ML-r2SCAN meta-GGA gives Al2 Ce4 Ta1 Zr1 (P3) a net magnetic moment μ of 0.026 μB per atom.